Estimated by a model fitted to DFT

sapphire (Al2O3), H at an interstitial site as a nearest neighbour of a single Y atom replacing Al by ML-estimated HSE06 -> binding energy of the complex formed via Y_Al(0) + H_i(+1) → Y_Al–H_i(+1) 0.31 eV
beta-Ga2O3 (C2/m), Ge_Ga-Se_O complex by estimated HSE06 -> binding energy with pair and constituents neutral -0.07 eV
monoclinic ZrO2, complex of an In_Zr substitution and a hydrogen interstitial by estimated HSE06 -> binding energy for In_Zr(-1) + H_i(+1) → In_Zr–H_i(0) 0.46 eV
monoclinic HfO2, Ag on the Hf sublattice directly beside Si occupying one Hf site by ML-predicted HSE06 (remark: shallow levels aren't counted) -> transition level above valence band (-1/-2) 1.79 eV
alpha-quartz SiO2, vacancy of Si next to interstitial K by ML-HSE06 -> energy lowering upon pairing, v_Si(-2) + K_i(+1) → v_Si–K_i(-1) 4.57 eV
elemental silicon-I, pair made of a substitutional Sn atom and the vanadium interstitial by surrogate DFT-HSE06 -> pairing energy for Sn_Si^{×} + vanadium_i^{•} -> (Sn_Si-vanadium_i)^{•} (positive = bound) 0.17 eV
rhombohedral LaAlO3, Cd atom occupying an Al site paired with substitutional N on the O sublattice by ML-HSE06 (remark: shallow levels aren't counted) -> ε(0/-1) − E_V 1.67 eV
wurtzite AlN, Ta(Al) diffusing via V(Al) in the -1 charge state by estimated r2SCAN -> rate-limiting migration barrier 2.95 eV
rutile SnO2, Al on Sn's site next to Li on Sn's site by estimated HSE06 (remark: shallow levels aren't counted) -> ε(-2/-3) above the valence band maximum 1.92 eV
4H-SiC (P63mc), O atom occupying a Si site next to an extra, interstitial N atom by ML-predicted HSE06 (remark: shallow levels aren't counted) -> distance of the 0/-1 level below the conduction band 0.74 eV
cuprite Cu2O, nearest-neighbor pair of Nb replacing a Cu atom and Be at a Cu site by ML-estimated HSE06 -> binding energy at E_F = the conduction band's bottom -2.73 eV
zinc-blende CdTe, Ag_Cd-O_i pair by ML-HSE06 -> energy lowering upon pairing, Ag_Cd(-1) + O_i(0) → Ag_Cd–O_i(-1) 0.05 eV
crystalline InGaZnO4, with Ga and Zn ordered in rows, one Sr atom in place of a host Ga atom as a nearest neighbour of Si on the Ga sublattice by estimated HSE06 (remark: shallow levels aren't counted) -> thermodynamic charge transition level (+2/+1) from the valence band 0.14 eV
wurtzite GaN (P63mc), Li_Ga-W_Ga pair by surrogate HSE06 (remark: shallow levels aren't counted) -> position of the +2/+1 level above the VBM 0.01 eV
Si2N2O (Cmc21), migration of interstitial Ar, orthorhombic, charge -2 by surrogate r2SCAN -> long-range migration barrier 1.2 eV
BeO, P_O with a neighbouring V_O with charge +1, wurtzite by surrogate r2SCAN -> migration barrier 3 eV